Estimates, from a fitted model

# ML-estimated band gap [eV]
CsZr₁.₄₂W₀.₅₈O₆ 3.64
TiV0.5Cr0.5F6 2.33
GeIrS 1.26
FeCl1.6Br0.4 3.70
PbI1.92Br0.08 (P-3m1) 2.46
Mg2Cu10Sb4S13 1.40
SrTmO3 4.71
ZnAg₀.₂Cu₁.₈SiTe₄ 1.41